Crystal & Space group & Functional & Result \\
\hline
ZrCuInGa & Pmmm & ML-r2SCAN meta-GGA & interband ε2 (1.5 eV) 17.0 \\
AuGaO$_2$ & R$\bar{3}$m & ML-r2SCAN meta-GGA & vibrational free energy (200 K) 45.2 meV/atom \\